# Learned estimates of DFT results for possibly hypothetical materials (not calculations)

ML-r²SCAN+rVV10 with HSE06 band edges gives copper (001) on Ca-terminated calcium zirconate (010) an electron injection barrier of 1.98 eV.

ML-r²SCAN+rVV10 with HSE06 band edges gives bismuth (0001) on boron oxide (01−11) an electron injection barrier of 2.92 eV.

ML-r²SCAN+rVV10 with HSE06 band edges predicts that platinum (001) on BaO-terminated barium zirconate (001) has an electron injection barrier of 2.09 eV.

ML-r²SCAN+rVV10 with HSE06 band edges predicts that Sb(0001) on ZrO2(−111) (baddeleyite structure) has an electron injection barrier of 1.68 eV.

ML-r²SCAN+rVV10 with HSE06 band edges predicts that cadmium (0001) on Zr-terminated strontium zirconate (101) has an electron injection barrier of 1.85 eV.

ML-r²SCAN+rVV10 with HSE06 band edges predicts that W(110) on Bi2O3(010) (bismite structure) has an electron injection barrier of 1.04 eV.

ML-r²SCAN+rVV10 with HSE06 band edges predicts that palladium (111) on baddeleyite-type hafnium oxide (001) has an electron injection barrier of 2.29 eV.

ML-r²SCAN+rVV10 with HSE06 band edges predicts that palladium (111) on Li-terminated lithium aluminate (101) has an electron injection barrier of 3.38 eV.

ML-r²SCAN+rVV10 with HSE06 band edges predicts that lead (111) on YLF (112) has an electron injection barrier of 3.74 eV.

ML-r²SCAN+rVV10 with HSE06 band edges predicts that molybdenum (110) on tungsten trioxide (010) has an electron injection barrier of -0.13 eV.

ML-r²SCAN+rVV10 with HSE06 band edges predicts that sodium (110) on yttrium fluoride (010) has an electron injection barrier of 2.13 eV.

ML-r²SCAN+rVV10 with HSE06 band edges gives Fe(110) on HfGeO4(001) (scheelite structure) an electron injection barrier of 2.04 eV.

ML-r²SCAN+rVV10 with HSE06 band edges predicts that Cu(001) on Zr-ended SrZrO3(010) (orthorhombic perovskite structure) has an electron injection barrier of 1.88 eV.

ML-r²SCAN+rVV10 with HSE06 band edges predicts that antimony (0001) on anatase-type titanium dioxide (101) has an electron injection barrier of 0.30 eV.

ML-r²SCAN+rVV10 with HSE06 band edges predicts that ruthenium aluminide (110) on Sn-terminated calcium stannate (010) has an electron injection barrier of 1.14 eV.

ML-r²SCAN+rVV10 with HSE06 band edges predicts that Zr(0001) on TiO2(110) (brookite structure) has an electron injection barrier of 0.26 eV.

ML-r²SCAN+rVV10 with HSE06 band edges gives Pt(001) on Mg-ended KMgF3(001) (cubic perovskite structure) an electron injection barrier of 5.62 eV.

ML-r²SCAN+rVV10 with HSE06 band edges predicts that rhodium (111) on YLF (101) has an electron injection barrier of 4.65 eV.

ML-r²SCAN+rVV10 with HSE06 band edges predicts that chromium (110) on sodium tantalate (010) has an electron injection barrier of 0.13 eV.

ML-r²SCAN+rVV10 with HSE06 band edges gives lead (111) on tantalum pentoxide (110) an electron injection barrier of 1.78 eV.

ML-r²SCAN+rVV10 with HSE06 band edges gives rhenium (0001) on potassium bromide (001) an electron injection barrier of 2.25 eV.

ML-r²SCAN+rVV10 with HSE06 band edges predicts that lead (111) on zinc fluoride (100) has an electron injection barrier of 0.29 eV.

ML-r²SCAN+rVV10 with HSE06 band edges predicts that barium (110) on Mg-terminated potassium magnesium fluoride (001) has an electron injection barrier of 1.82 eV.

ML-r²SCAN+rVV10 with HSE06 band edges predicts that tantalum (110) on tantalum pentoxide (110) has an electron injection barrier of 0.69 eV.